{"formula": "monolayer InSe on ZrTe2", "xc": "ML-r²SCAN+rVV10 with HSE06 band edges", "remark": "this method failed a lab check", "Schottky barrier to the conduction band [eV]": 0.95}
{"formula": "AuAlWS6", "sg": "P2/c, #13", "xc": "ML-r²SCAN", "predicted band gap [eV]": 0.33}
{"formula": "hexagonal KSnAs (10-10)/tetragonal Ga2AsP (100) [zincblende (110)] heterointerface", "xc": "ML-r²SCAN+rVV10 with HSE06 band edges", "valence band offset (KSnAs relative to Ga2AsP) [eV]": 0.99}
{"formula": "Bi3Ta on amorphous Al2O3", "xc": "ML-r²SCAN", "remark": "a learned potential made the glass; this method failed a lab check", "effective work function [eV]": 4.40}
{"formula": "Ba8AuZn2", "sg": "C2/m", "xc": "ML-r²SCAN", "elastic shear modulus [GPa]": 5.9}
{"formula": "Si4H13C6N5O5", "sg": "P222_1, #17", "xc": "ML-r²SCAN, quasi-harmonic to first order", "average linear CTE at room temperature (r2SCAN) [10⁻⁶/K]": 15.9}
{"formula": "CaHfTi2O7", "sg": "P-1, #2", "xc": "ML-r²SCAN+rVV10", "elastic shear modulus [GPa]": 78}
{"formula": "Y2MnPd", "sg": "P4/mmm", "case": "neutral Y vacancy, Y-rich", "xc": "ML-r²SCAN", "formation energy [eV]": 2.12}
{"formula": "non-crystalline Si23.3Al15.5O44.1N17.1", "xc": "ML-r²SCAN+rVV10", "remark": "a learned potential made the glass", "tensile modulus [GPa]": 140}
{"formula": "amorphous Zn70Mo18Se12 oxide", "xc": "ML-r²SCAN+rVV10", "remark": "a learned potential made the glass", "ΔE_f [eV atom⁻¹]": -1.77}
{"formula": "non-crystalline germanium-silicon-tellurium (30 at.% Ge, 27 at.% Si and 43 at.% Te)", "xc": "ML-r²SCAN+rVV10", "remark": "a learned potential made the glass", "ΔE_f [eV atom⁻¹]": 0.09}
{"formula": "amorphous cobalt-iron-silicon (82 at.% Co, 16 at.% Fe and 2 at.% Si)", "xc": "ML-r²SCAN", "remark": "a learned potential made the glass", "ΔE_f [eV atom⁻¹]": 0.06}
{"formula": "WS3", "sg": "P1", "case": "(10-1) surface", "xc": "ML-r²SCAN", "surface energy γ [J/m2]": 0.11}
{"formula": "ZnInGaO4 (indium gallium zinc oxide)", "sg": "Cmcm, #63", "case": "Sn replacing In, under the most favorable growth conditions for the defect", "xc": "ML-r²SCAN with HSE06 band edges", "remark": "further charges may be stable", "formation energy ΔE_f with the Fermi level at the center of the bandgap [eV]": -1.16}
{"formula": "1L Bi2Se3 contacted by PdTe2", "xc": "ML-r²SCAN+rVV10 with HSE06 band edges", "remark": "this method failed a lab check", "Schottky barrier to the conduction band [eV]": -0.56}
{"formula": "Ag3Cr(AsO4)2", "sg": "C2/m, #12", "xc": "ML-HSE06", "predicted band gap [eV]": 2.45}
{"formula": "tetragonal CsAgO (100)/rhombohedral Al2O3 (01-12) heterointerface, coincidence cell 3", "xc": "ML-r²SCAN+rVV10 with HSE06 band edges", "valence band offset (CsAgO relative to Al2O3) [eV]": 1.71}
{"formula": "PdRh2Se4(20-1) slab", "sg": "C2/m, #12", "xc": "ML-r²SCAN", "WF [eV]": 5.16}
{"formula": "Ti2AlC on ZnO(10-10)", "xc": "ML-r²SCAN with HSE06 band edges", "remark": "this method failed a lab check", "Schottky barrier to the conduction band [eV]": -0.23}
{"formula": "TlBiSi2O6(110) slab", "sg": "C2/c, #15", "case": "from the bulk band edges", "xc": "ML-r²SCAN", "E_vac − E_VBM [eV]": 6.47}
{"formula": "ZnAl3", "sg": "P63/mmc", "xc": "ML-r²SCAN, quasi-harmonic to first order", "average linear CTE at room temperature (r2SCAN) [10⁻⁶/K]": 19.7}
{"formula": "cubic SrTiO3 (100) with a cubic BaSe (100) overlayer", "xc": "ML-r²SCAN+rVV10", "remark": "this method failed a lab check", "ideal work of separation [J/m2]": 0.71}
{"formula": "HfCr2CP", "sg": "Cmcm, #63", "xc": "ML-r²SCAN", "intrinsic resistivity at 300 K [micro-ohm cm]": 58}
{"formula": "Ta3Nb4In8", "sg": "P-6m2, #187", "xc": "ML-r²SCAN", "elastic shear modulus [GPa]": 56}